As2 Ba3 Bi4 Cs4 Hg1 K2 [C2, monoclinic] was studied in ML-r²SCAN+rVV10, where its hole mass equals 1.35 m_0.